Surrogate-model predictions

[ML-estimated HSE06 hybrid DFT] SiC (P63mc), Sn migration by the interstitial mechanism, 4H, charge +4: migration barrier = 3.64 eV
[ML-estimated HSE06 hybrid DFT] wurtzite ZnO (P63mc), N on O's site next to interstitial Co (remark: shallow levels aren't counted): (+2/+1) defect level above the top of the valence band = 1.34 eV
[ML-predicted HSE06 hybrid DFT] cubic diamond (C), I-Be pair (IC–BeC): binding energy of the complex ((Be_C–I_C)⁺¹ formed from Be_C⁻¹ + I_C⁺², energy cost of separating the pair) = 5.86 eV
[ML-predicted HSE06 hybrid DFT] α-quartz GeO₂, Sb-C pair (SbGe–CGe) (remark: shallow levels aren't counted): (+1/0) defect level above the top of the valence band = 4.28 eV
[surrogate HSE06 hybrid DFT] m-HfO₂, vacancy-P pair (VO–PHf) (remark: shallow levels aren't counted): (-2/-3) defect level above the top of the valence band = 5.04 eV
[ML-HSE06 hybrid DFT] GaN, Ti-As pair (TiGa–AsN) (remark: shallow levels aren't counted): (+1/0) defect level below the bottom of the conduction band = 0.45 eV
[ML-HSE06 hybrid DFT] monoclinic ZrO₂, Na-Mg pair (Naᵢ–Mg_Zr): binding energy of the complex ((Mg_Zr–Naᵢ)⁻¹ formed from Mg_Zr⁻² + Naᵢ⁺¹, energy cost of separating the pair) = 1.07 eV
[surrogate HSE06 hybrid DFT] AlAs, Pdᵢ diffusion, q=0: migration barrier = 0.39 eV
[estimated HSE06 hybrid DFT] monoclinic InGaZnO₄ (P2/m), vacancy-Si pair (VO–SiGa), ordered alloy: binding energy of the complex (E_F = E_v + E_g/2, energy cost of separating the pair) = -0.58 eV
[surrogate HSE06 hybrid DFT] monoclinic ordered Hf₀.₅Zr₀.₅O₂ (Pc), Li-La pair (LiHf–LaZr), ordered alloy: binding energy of the complex ((La_Zr–Li_Hf)⁻¹ formed from La_Zr⁻¹ + Li_Hf⁰, energy cost of separating the pair) = 1.03 eV
[surrogate r2SCAN meta-GGA] zinc-blende BAs, vacancy-assisted diffusion of substitutional Ca on B sites, q=-2: migration barrier = 3.67 eV
[estimated HSE06 hybrid DFT] θ-Al₂O₃, Ta-Fe pair (TaAl–FeAl) (remark: shallow levels aren't counted): (-1/-2) defect level above the top of the valence band = 6.43 eV
[ML-estimated HSE06 hybrid DFT] beta-Si₃N₄, Zr-C pair (ZrSi–CN): binding energy of the complex ((C_N–Zr_Si)⁻¹ formed from C_N⁻¹ + Zr_Si⁰, energy cost of separating the pair) = -0.25 eV
[ML-r2SCAN meta-GGA] TaN (P-6m2), Ge migration by the vacancy mechanism, WC-type, on N's site, paired with a vacancy of N: migration barrier = 5.21 eV
[surrogate HSE06 hybrid DFT] wurtzite AlN (P63mc), Ag on Al's site next to Mg on Al's site (remark: shallow levels aren't counted): (-1/-2) defect level above the top of the valence band = 1.67 eV
[ML-HSE06 hybrid DFT] GaAs, O-K pair (Oᵢ–K_Ga): binding energy of the complex (n-type limit, E_F = E_c, energy cost of separating the pair) = 0.3 eV
[ML-HSE06 hybrid DFT] orthorhombic Si₂N₂O, Ruᵢ diffusion, q=0: migration barrier = 0.71 eV
[ML-r2SCAN meta-GGA] GaP (F-43m), S migration by the interstitial mechanism, zinc-blende, charge +2: migration barrier = 1.4 eV
[estimated HSE06 hybrid DFT] 2H-MoS2 (P63/mmc), Si on S's site next to Te on S's site: binding energy of the complex ((Si_S–Te_S)⁻² formed from Si_S⁻² + Te_S⁰, energy cost of separating the pair) = 0.04 eV
[estimated HSE06 hybrid DFT] ZnTe, vacancy-Ca pair (VZn–CaZn): binding energy of the complex (E_F = E_v + E_g/2, energy cost of separating the pair) = 0.2 eV
[estimated HSE06 hybrid DFT] CaF2 (Fm-3m), Be on Ca's site next to Na on Ca's site: binding energy of the complex ((Be_Ca–Na_Ca)⁰ formed from Be_Ca⁺¹ + Na_Ca⁻¹, energy cost of separating the pair) = 0.72 eV
[ML-HSE06 hybrid DFT] InP, C-As pair (CP–AsIn) (remark: shallow levels aren't counted): (0/-1) defect level above the top of the valence band = 1.21 eV
[estimated HSE06 hybrid DFT] CuAu-I ordered InGaAs2 (P-4m2), Mo on Ga's site next to a vacancy of As, an ordered alloy: binding energy of the complex (neutral pair from neutral constituents, energy cost of separating the pair) = 0.56 eV
[ML-r2SCAN meta-GGA] wurtzite BeO, Srᵢ diffusion, q=+2: migration barrier = 1.43 eV